These calculated values have been blurred a little, so none is exact.

In approximate r²SCAN, the lowest total energy found for defects 4.77 Å apart minus that of the nearest pair in the 0 charge state associated with Cl replacing S complexed with P replacing S (ClS–PS) in 2H-MoS2 is about 0.2 eV.
The energy change on moving from the main interface site to an interstitial site in the interior of Si0.5Ge0.5 for the Si0.5Ge0.5/Si(001) heterojunction with Na incorporated interstitially at the interface (1.69·10¹⁴ at./cm²) (remark: the alloy is an ordered stand-in), according to approximate r²SCAN, is about 0.00 eV.
Evaluating the hole barrier from the first layer into the second layer for the In0.125Al0.875As/AlAs0.625Sb0.375 interface, (001) orientation, at the in-plane lattice constant of In0.875Al0.125P with approximate HSE06+SOC gives -0.43 eV.
The approximate HSE result for the association energy (neutral defects, positive = bound) of In replacing Ga complexed with a vacant Ga site (InGa–VGa) in GaN (remark: In_Ga–v_Ga can rearrange into a lower defect) is -0.1 eV.
Density functional theory with approximate HSE puts the solute segregation energy ΔE_seg referenced to a bulk-like site in Ge for substitutional Se on Ge or Si sites at the Ge/Si(111) interface (1.95·10¹⁴ at./cm²) at -0.2 eV.
For Si on Ga's site next to a vacancy of Ga in β-Ga2O3 (C2/m) (remark: Si_Ga–v_Ga can rearrange into a lower defect; v_Ga can rearrange into a lower defect), approximate HSE gives the association energy (neutral defects, positive = bound) as 2.9 eV.
Entry for C replacing B complexed with a vacant N site (CB–VN) in h-BN (remark: C_B–v_N can rearrange into a lower defect): approximate HSE transition level ε(2+/1+) measured down from the CBM = about 4.38 eV.
If you need the vacancy–solute binding energy (positive values indicate attraction) for Va_{Rh}-mediated Nb_{Rh} diffusion in Rh, approximate r²SCAN gives 0.05 eV.
This section concerns the Zn0.9375Cd0.0625S0.375Te0.625/Hg0.5Cd0.5S interface, (001) orientation, at the in-plane lattice constant of InP, whose electron barrier from the first layer into the second layer in approximate HSE06+SOC is -1.38 eV.
Approximate r2SCAN (Ansatz, on a learned potential's structure, mesh ang: 24, spin orbit: True) | a Σ11(113) grain boundary in Ir with O in hole 1 | energy of segregation per defect | about -1.69 eV
With the approximate r²SCAN functional, the impurity transfer energy from bulk GaAs to bulk Al0.25Ga0.75As for C incorporated on the As sublattice at the Al0.25Ga0.75As-on-GaAs(001) interface (1.56·10¹⁴ at./cm²) works out to about -0.09 eV.
For substitutional P on Ge or Si sites at the Ge/Si(001) interface (1.69·10¹⁴ at./cm²), approximate r²SCAN gives the solute segregation energy ΔE_seg referenced to a bulk-like site in Si as about 0.1 eV.
This section concerns an oxygen–silicon divacancy (VO–VSi) in HfSiO4 (I41/amd, No. 141) (remark: v_O–v_Si can rearrange into a lower defect; v_Si(-4) may not be converged; v_Si can rearrange into a lower defect), whose association energy (Va_{O}¹⁺ + Va_{Si}⁴⁻ ⇌ (Va_{O}-Va_{Si})³⁻, positive = bound) in approximate PBE0 is about 4.4 eV.
Using approximate HSE, we find that the association energy (Ca_{Zr}²⁻ + Ca_{Zr}⁰ ⇌ (Ca_{Zr}-Ca_{Zr})²⁻, positive = bound) for Ca replacing Zr complexed with Ca replacing Zr (CaZr–CaZr) in monoclinic ZrO2 (P21/c, No. 14) (remark: the host may rearrange around Ca_Zr–Ca_Zr(-2); the host may rearrange around Ca_Zr(0)) is about 0.9 eV.
The approximate r²SCAN value of the lowest total energy found for defects 4.93 Å apart minus that of the nearest pair in the +2 charge state for Cl replacing Se complexed with Cl replacing Se (ClSe–ClSe) in 2H-WSe2 (remark: Cl_Se–Cl_Se(+2) has its parts in two layers) is about 0.1 eV.
When the In0.5Ga0.5P/In0.375Ga0.625As0.3125P0.6875 interface, (001) orientation, at the in-plane lattice constant of GaAs is treated with approximate HSE06+SOC, the hole barrier from the first layer into the second layer is about -0.18 eV.
For Sr replacing Hf complexed with Sr replacing Hf (SrHf–SrHf) in o-HfO2 (Pca21, No. 29), the metastable transition level ε(1+/0) measured down from the CBM expected from approximate HSE is 5.25 eV.
